compound & space group & method & remark & estimated band gap [eV] \\
\hline
orthorhombic BaMoON2 & Pmc21 & ML-r²SCAN & - & 1.31 \\
tetragonal SmTiAgSeO6 & P-421m & ML-r2SCANh & 4f levels left out & 3.20 \\
VMnSiO5 & P63/mmc & ML-r2SCAN+U & - & 0.70 \\
CoGePdF6 & R3m & ML-r2SCAN+rVV10 & - & 0.89 \\
orthorhombic ScGaTe3 & Cmc21 & ML-r2SCAN+rVV10 & - & 0.61 \\
orthorhombic Cs2KNaH4 & Pnma & ML-r²SCAN & - & 3.52 \\
Zr3VN5 & P-6m2 & ML-r²SCAN & - & 0.00 \\
monoclinic Tl2MoF5 & C2/c & ML-r2SCAN+U & - & 3.08 \\